Values estimated by a neural network for possibly hypothetical materials (not first-principles results).

amorphous Cu79Si10Sn11 by ML-r2SCAN (remark: a learned potential made the glass) => mass density 8.20 g/cm^3
a-HfO₂-Al₂O₃ (molar ratio 99:1) by ML-r2SCAN+rVV10 (remark: a learned potential made the glass) => mass density 9.45 g/cm^3
a-In₂O₃–SnO₂–GeO₂–WO₃ (36.1 mol% In₂O₃, 32.7 mol% SnO₂, 25.9 mol% GeO₂, 5.4 mol% WO₃) by ML-r2SCAN+rVV10 (remark: a learned potential made the glass) => mass density 6.39 g/cm^3
amorphous La57Ba22Hf21 oxide by ML-r2SCAN+rVV10 (remark: a learned potential made the glass) => mass density 6.55 g/cm^3
amorphous La76W24 oxide by ML-r2SCAN+rVV10 (remark: a learned potential made the glass) => mass density 6.46 g/cm^3
a-B₂O₃–Al₂O₃–ZnO (51.9 mol% B₂O₃, 36.8 mol% Al₂O₃, 11.3 mol% ZnO) by ML-r2SCAN+rVV10 (remark: a learned potential made the glass) => mass density 2.56 g/cm^3
Pb₆₇Nb₃₃ metallic glass by ML-r2SCAN+rVV10 (remark: a learned potential made the glass) => mass density 9.19 g/cm^3
a-Al₂O₃–Y₂O₃–ZrO₂ (42.6 mol% Al₂O₃, 31.3 mol% Y₂O₃, 26.1 mol% ZrO₂) by ML-r2SCAN+rVV10 (remark: a learned potential made the glass) => mass density 4.36 g/cm^3